Ba5In4Te4Se7 in Imm2 / ML-r2SCAN+rVV10 and r2SCAN / effective longitudinal optical phonon frequency: 16.3 meV
P2Bi2O7 in Imma / ML-DFT (r2SCAN) / effective longitudinal optical phonon frequency: 42.2 meV
K4Mo5O12 in P-3m1 / ML-DFT (r2SCAN) / effective longitudinal optical phonon frequency: 57.1 meV
CdV2O6 in C2/c / ML-DFT (r2SCAN) / effective longitudinal optical phonon frequency: 60.5 meV
Fr8K8SnGeAs8 in P4/mbm / ML-r2SCAN+rVV10 and r2SCAN / effective longitudinal optical phonon frequency: 13.9 meV
ScInMoO6 in Pbcn / ML-DFT (r2SCAN) / effective longitudinal optical phonon frequency: 73.2 meV
Cs2RbMg3F9 in P63/mmc / ML-r2SCAN+rVV10 and r2SCAN / effective longitudinal optical phonon frequency: 40.3 meV
Np4SnPb3O14 in Fd-3m / ML-DFT (r2SCAN) / effective longitudinal optical phonon frequency: 46.9 meV
KAgS in P4/nmm / ML-r2SCAN+rVV10 and r2SCAN / effective longitudinal optical phonon frequency: 24.0 meV
Na2GaSO4F3 in P-1 / ML-DFT (r2SCAN) / effective longitudinal optical phonon frequency: 49.8 meV
CaThBr6 in Pmma / ML-r2SCAN+rVV10 and r2SCAN / effective longitudinal optical phonon frequency: 23.3 meV
BiThO4 in P-1 / ML-DFT (r2SCAN) / effective longitudinal optical phonon frequency: 55.5 meV
LaCdPO in P4/nmm / ML-DFT (r2SCAN) / effective longitudinal optical phonon frequency: 39.4 meV
BaTlScTeSe2 in Cmcm / ML-r2SCAN+rVV10 and r2SCAN / effective longitudinal optical phonon frequency: 17.7 meV
λ-SmBO3 / ML-DFT (r2SCAN) / effective longitudinal optical phonon frequency: 58.7 meV
Ca4HoO(BO3)3 in Cm / ML-DFT (r2SCAN) / effective longitudinal optical phonon frequency: 59.7 meV
BiAu3I4F24 in P21 / ML-r2SCAN+rVV10 and r2SCAN / effective longitudinal optical phonon frequency: 33.9 meV
Sm2Be2GeO7 in P-421m / ML-DFT (r2SCAN) / effective longitudinal optical phonon frequency: 69.2 meV
CuInNa2O8 in Cc / ML-DFT (r2SCAN) / effective longitudinal optical phonon frequency: 33.2 meV
Ca5VP4 in R-3m / ML-DFT (r2SCAN) / effective longitudinal optical phonon frequency: 30.1 meV
Cu(NH3)2I in C2/c / ML-r2SCAN+rVV10 and r2SCAN / effective longitudinal optical phonon frequency: 24.8 meV
TlTeCl in P63mc / ML-r2SCAN+rVV10 and r2SCAN / effective longitudinal optical phonon frequency: 15.9 meV
AgTaTeO6 in P-31c / ML-DFT (r2SCAN) / effective longitudinal optical phonon frequency: 50.3 meV
Sb2S3 in Cm / ML-r2SCAN+rVV10 and r2SCAN / effective longitudinal optical phonon frequency: 23.9 meV